Properties predicted by machine learning for materials that may not exist (not first-principles results)

Calculations on MgIr2Al (P4/mmm, #123) with ML-r2SCAN yield a plasma frequency of 7.0 eV.

With ML-r2SCAN, we obtain for HfIrGe (Pnma) a plasma frequency of 3.1 eV.

Calculations on MnCu6Ga (P3m1, #156) with ML-r2SCAN yield a plasma frequency of 5.1 eV.

With ML-r²SCAN+U, we obtain for EuCo2(AsO4)2 (R-3, #148) a plasma frequency of 0.5 eV.

With ML-r2SCAN, we obtain for ErSnAl (Pnma, #62) a plasma frequency of 2.9 eV.

Calculations on Y10Zn5Te2Se2S5 (C2/m, #12) with ML-r²SCAN+rVV10 yield a plasma frequency of 2.6 eV.

With ML-r2SCAN, we obtain for YFe3IC (R3m, #160) a plasma frequency of 1.1 eV.

With ML-r2SCAN, we obtain for NbB3 (C2/m) a plasma frequency of 4.6 eV.